# ML estimates for real and hypothetical materials (not calculations)

We ran ML-r²SCAN on a neutral missing aluminum atom (VAl) in Hf6IrAl2 [I4/mcm, #140] (Al-rich) and found that its formation energy is 2.69 eV.

We ran ML-r²SCAN on a neutral O vacancy in Ca6SnO8 [Fm-3m] (O-rich) and found that its formation energy is 5.29 eV.

We ran ML-r²SCAN on a neutral missing nitrogen atom (VN) in HfTcN2 [Pnma, #62] (N-rich) and found that its formation energy is 1.28 eV.

We ran ML-r²SCAN on a neutral Ti vacancy in Ti4GeSi7 [I212121] (Ti-rich) and found that its formation energy is 3.83 eV.

We ran ML-r²SCAN on a neutral missing platinum atom (VPt) in YTa12Si2Mo3Pt [R3m, #160] (Pt-rich) and found that its formation energy is 4.50 eV.

When a neutral missing boron atom (VB) in HfMo10B3 [Fm-3m, #225] (B-rich) is calculated with ML-r²SCAN, the formation energy is 2.50 eV.

We ran ML-r2SCAN+rVV10 on a neutral missing potassium atom (VK) in K2CuAuS4 [Amm2, #38] (K-rich) and found that its formation energy is 3.83 eV.

We ran ML-r²SCAN on a neutral missing boron atom (Va_{B}) in VW2B6 [R-3m, #166] (B-rich) and found that its formation energy is 0.47 eV.

We ran ML-r²SCAN on a neutral missing zinc atom (VZn) in Mg8Pt2Zn [Immm, #71] (Zn-rich) and found that its formation energy is 0.94 eV.

When a neutral missing sulfur atom (VS) in Al2MoS5 [P-1, #2] (S-rich) is calculated with ML-r²SCAN, the formation energy is 2.34 eV.

We ran ML-r²SCAN on a neutral missing arsenic atom (VAs) in Ba4ZrAs4 [P-1, #2] (As-rich) and found that its formation energy is 3.53 eV.

When a neutral O vacancy in Na2GeO3 [Cmc21] (O-rich) is calculated with ML-r²SCAN, the formation energy is 3.68 eV.

When a neutral missing phosphorus atom (VP) in Sr2(PO4)F [C2/c, #15] (P-rich) is calculated with ML-r²SCAN, the formation energy is 13.39 eV.

We ran ML-r²SCAN on a neutral lattice vacancy (VAg) in Ag (silver) [I4/mmm, #139] (Ag-rich) and found that its formation energy is 0.79 eV.

When a neutral missing oxygen atom (VO) in Ti2Ta2O9 [Pmmn, #59] (O-rich) is calculated with ML-r²SCAN, the formation energy is 4.96 eV.

When a neutral missing oxygen atom (VO) in C34H28O2 [P-1, #2] (O-rich) is calculated with ML-r²SCAN, the formation energy is 3.37 eV.